Ba3Bi4O12 in Im-3m by ML-DFT (r2SCAN) -> room-temperature resistivity 35 uOhm cm
Ni3Co3Te8 in R-3m by ML-DFT (r2SCAN) -> enthalpy of formation -0.2 eV/atom
scandium orthoborate (ScBO3) in R-3c, Mg-on-Sc substitution by ML-r2SCAN with HSE06 band edges (remark: further charges may be stable) -> transition level ε(+1/0) measured from the VBM 0.6 eV
zirconium (Zr) in P6/mmm, dilute S dopant by ML-DFT (r2SCAN) -> heat of solution with respect to the pure elemental solute -1.4 eV